A fitted model's guesses (not simulated directly)

With ML-r²SCAN+rVV10, we obtain for amorphous B52Mo21Si19O8 at 2.613 g/cm³ (remark: a learned potential made the glass) a Young's modulus (Y) of 239 GPa.
With ML-r²SCAN with hybrid band edges, we obtain for amorphous Y0.8Ti0.2O1.6 on InAlAs2 (remark: a learned potential made the glass; this method failed a lab check) a conduction band lineup (Y0.8Ti0.2O1.6 measured from InAlAs2) of 1.62 eV.
Calculations on Au(001) on CeO2(110) (fluorite structure) with ML-r²SCAN+rVV10 (remark: this method failed a lab check) yield an interfacial work of separation of 0.89 J m-2.
Calculations on SrHCl (R-3c) with ML-r²SCAN yield a bulk modulus of 37.6 GPa.
With ML-r²SCAN, we obtain for an isolated Mn impurity in W a solution enthalpy referenced to the pure solute element of 0.63 eV.
With ML-r²SCAN+rVV10, we obtain for the (10-12) face of ZrNb8 (P-31m) a surface energy per unit area of 2.43 J m-2.
With ML-r²SCAN, we obtain for the (110) face of Ga(SO4)F (P-1) an ionization potential of 9.28 eV.
With an ML model of a learned potential, we obtain for melt-quenched amorphous aluminum strontium tantalum silicon oxide (Al0.36Sr0.36Ta0.18Si0.1O1.55) a density ρ of 4.51 g/cm3.
With ML-r²SCAN+rVV10, we obtain for cubic Ge (100) on a rhombohedral Ba3V2O8 (0001) substrate (remark: this method failed a lab check) an interfacial work of separation of 0.56 J m-2.
With ML-r²SCAN, we obtain for Nd2BeOs9O27 (Pm) (remark: 4f levels left out) a predicted bandgap energy of 0.03 eV.
Calculations on A-site-ordered perovskite CaCu3Ru4O12 with ML-r²SCAN yield a modulus of rigidity of 94 GPa.
With ML-r²SCAN with HSE06 band edges, we obtain for erbium at the barium position in BaHfSi3O9 (P-6c2) (remark: further charges may be stable; 4f levels left out) a charge-state transition level (-/0) referenced to the VBM of 6.03 eV.
Calculations on amorphous Si39Al32Ca23Sc6 oxide with ML-HSE (remark: a learned potential made the glass) yield a predicted energy gap including band tails of 5.55 eV.
With ML-r²SCAN, we obtain for Ba2Y2Zn3Ga4Pt6 (P-4m2) a plasma frequency of 3.78 eV.
Calculations on BiGe2Te4 (Cmcm) with ML-HSE yield a predicted bandgap energy of 0.00 eV.
With ML-HSE, we obtain for CrRu3Ir12 (P4/mmm) a predicted bandgap energy of 0.00 eV.
With ML-r²SCAN, we obtain for Cu2MoO3 (P2_1/m) a formation energy per atom of -1.31 eV/atom.
Calculations on SrSnxTi1−xO3 (x = 0.75)/BaTiO3 on a (001) SrTiO3 substrate with an ML model of a dielectric-dependent hybrid + spin-orbit coupling (remark: this method failed a lab check) yield a conduction band lineup (BaTiO3 measured from SrSn0.75Ti0.25O3) of -1.45 eV.
Calculations on Nb2(PO4)3 (Pbcn) with ML-r²SCAN yield a formation energy per atom of -2.60 eV/atom.
With ML-r²SCAN+U and HSE06, we obtain for Ta2Mn2V3O14 (P2_1/c) a high-frequency dielectric constant ε_∞ of 4.90.
Calculations on Al0.125Ga0.875As0.8125P0.1875/AlxGa1−xAs (x = 0.5) on a (001) GaAs substrate with ML-HSE06 + spin-orbit coupling (remark: this method failed a lab check) yield a conduction band lineup (Al0.5Ga0.5As measured from Al0.125Ga0.875As0.8125P0.1875) of 0.18 eV.
With ML-r²SCAN, we obtain for BaRa2V2Te8 (R-3) a high-frequency dielectric constant ε_∞ of 10.4.
Calculations on ZnGa2TeSe3 (P1) with ML-r²SCAN+rVV10 (remark: without LO-TO splitting) yield a top zone-centre optical mode of 249 cm-1.
With ML-RPBE, we obtain for the (310) surface of Ta3Ag2N (P4132) a CO adsorption energy (RPBE) of -2.35 eV.